Calculated results with some random noise added

## Si-I, Ni-As pair (Ni_i–As_Si)
approximate HSE06 hybrid DFT results
remark: As_Si–Ni_i(0) is lower with its parts further apart
E_b for neutral pair from neutral constituents (> 0 is attractive): 0.16 eV

## 4H-SiC, B-Al pair (B_C–Al_Si)
approximate HSE06 hybrid DFT results
E_b for Al_Si′ + B_C′ → (Al_Si–B_C)′′ (> 0 is attractive): -0.57 eV

## monoclinic ZrO2 (P2_1/c), Y-La pair (Y_Zr–La_Zr)
approximate HSE06 hybrid DFT results
E_b for La_Zr′ + Y_Zr′ → (La_Zr–Y_Zr)′′ (> 0 is attractive): -0.29 eV

## monoclinic HfO2, Nb-N pair (Nb_Hf–N_O)
approximate HSE06 hybrid DFT results
E_b for N_O^•• + Nb_Hf^• → (N_O–Nb_Hf)^••• (> 0 is attractive): -0.12 eV

## theta-Al2O3 (C2/m), vacancy-Ga pair (V_Al–Ga_Al)
approximate HSE06 hybrid DFT results
E_b for Ga_Al^× + V_Al′ → (Ga_Al–V_Al)′ (> 0 is attractive): -0.62 eV